| Crystal | Symmetry | System | Method | Remark | Result |
|---|---|---|---|---|---|
| ZnO–In2O3 glass (87.6 mol% ZnO, 12.4 mol% In2O3) | - | - | ML-r²SCAN+rVV10 | a learned potential made the glass | Young's modulus of elasticity 94 GPa |
| NaH(100) (Fm-3m) with a Si2CN4(100) (Aea2) overlayer | - | - | ML-r²SCAN+rVV10 | this method failed a lab check | separation work 1.00 J m-2 |
| Y3NiSi3 | C2/m | neutral Y vacancy, Y-rich | ML-DFT (r2SCAN) | - | formation energy 3.48 eV |
| amorphous Hf63Al31P6 oxide | - | - | ML-DFT (r2SCAN) | a learned potential made the glass | static k value 14.7 |
| cubic Zn26Ag21RhAu7 | Pn-3m | - | ML-OFR2 | - | E_form -0.11 eV/atom |
| Ge27Si6Se67 glass (at.%) | - | - | ML-r²SCAN+D3 | a learned potential made the glass | estimated electronic gap not counting tail states 1.73 eV |
| triclinic RbCSN4H(011) surface | P-1 | from the bulk band edges | ML-hybrid DFT (HSE06) | - | E_vac − E_VBM 6.26 eV |
| trigonal Sr6PtRu2O12Cl2 | P-3m1 | - | ML-hybrid DFT (HSE06) | - | optical dielectric constant 3.72 |
| rhombohedral Mg9Ge2S8 | R3m | vacancy on the germanium sublattice | ML-hybrid DFT (HSE06) | further charges may be stable | charge-state transition level (0/-) referenced to the VBM 0.76 eV |
| monolayer MoTe2 in contact with 1T-TaSe2 | - | - | ML-r²SCAN+rVV10 | - | unrelaxed work of separation W_sep 0.33 J m-2 |
| rhombohedral V3Ir20C6 | R-3m | - | ML-DFT (r2SCAN) | - | estimated VBM–CBM gap 0.00 eV |
| orthorhombic Ti5SiRh6(123) surface | Immm | - | an ML model of the study of adsorption in HSE06+D4 (starting from r²SCAN's structures) | - | energy change on hydrogen adsorption using the HSE06 hybrid functional with Grimme's D4 dispersion -0.98 eV |
| Sr3La2Cr2Ti3O15 | Cmmm | - | ML-r²SCAN+U | - | electron effective mass m* 1.21 m_0 |
| amorphous NbTaO4 on 4H-SiC | - | - | ML-r²SCAN with hybrid band edges | a learned potential made the glass; this method failed a lab check | conduction-edge offset (NbTaO4 relative to 4H-SiC) -0.11 eV |
| orthorhombic Sn2AgAuHfTe4 | Pccm | neutral vacancy on the silver sublattice, Ag-rich | ML-DFT (r2SCAN) | - | formation energy 0.19 eV |
| tetragonal Hf2CuGa5 | P4/mmm | - | ML-DFT (r2SCAN) | - | bulk resistivity at room temperature 10.5 uOhm cm |
| amorphous Ge59Al41 oxynitride with 36% N | - | - | ML-DFT (r2SCAN) | a learned potential made the glass | formation energy per atom (ΔEf) -1.88 eV/atom |
| Ge2ReAuN | P4/mmm | - | ML-DFT (r2SCAN) | - | E_form 0.20 eV/atom |
| CdTe/Cd0.375Mg0.625S0.375Te0.625 on Zn0.6875Cd0.3125Te(110) | - | - | ML-HSE06 + spin-orbit coupling | this method failed a lab check | hole barrier from CdTe into Cd0.375Mg0.625S0.375Te0.625 0.80 eV |
| CoCu4Si3Ge8 | Pc | - | ML-DFT-PBEsol | - | E_form -0.03 eV/atom |
| trigonal SiSnBr8 | P-3 | - | ML-r²SCAN+rVV10 | - | E_form -0.80 eV/atom |
| tetragonal Sr24FeNi7Sb8 | P4/mmm | - | ML-r²SCAN+rVV10 | - | estimated VBM–CBM gap 0.00 eV |
| rhombohedral K4RaV6O18 | R3c | - | ML-DFT (r2SCAN) | - | effective mass (holes) 16.0 m_0 |
| orthorhombic La4Pt3Te(170) surface | Cmcm | - | ML-DFT-PBEsol | - | work function 3.01 eV |
| cubic In23Fe4Ir2(111) surface | Fm-3m | - | ML-DFT (r2SCAN) | - | F adsorption energy (r2SCAN) -0.90 eV |
| In5Ga2N7 | P31 | temperature: 300 | ML-DFT (r2SCAN) | - | isotropic average of the lattice thermal conductivity tensor at 300 K without isotopic disorder (phonon Boltzmann equation, r2SCAN meta-GGA) 43 W/m·K |
| MoN-terminated MoN(11−20) (δ-MoN type)/RuAl(110) interface | - | - | ML-r²SCAN+rVV10 | this method failed a lab check | ideal work of separation (W_sep) 3.83 J m-2 |
| tetragonal CuBe2GaSe4 | I-4 | - | ML-r²SCAN+rVV10 | - | bulk elastic modulus 79 GPa |
| In0.75Al0.25As0.875Sb0.125/In0.5625Ga0.4375As0.6875Sb0.3125, (001) orientation, at the in-plane lattice constant of AlAs0.0625Sb0.9375 | - | - | ML-HSE06 + spin-orbit coupling | this method failed a lab check | hole barrier from In0.75Al0.25As0.875Sb0.125 into In0.5625Ga0.4375As0.6875Sb0.3125 -0.25 eV |
| monolayer WSSe (S side down) on In(001) | - | - | ML-r²SCAN+rVV10 with HSE06 band edges | this method failed a lab check | n-type Schottky barrier 0.36 eV |
| tetragonal CaAu3Ga4(102) surface | P4/mmm | - | ML-DFT (r2SCAN) | - | surface formation energy 0.82 J m-2 |
| Nd(HF)(AlF4)2F | P21/m | - | ML-DFT (r2SCAN) | - | effective mass (holes) 8.9 m_0 |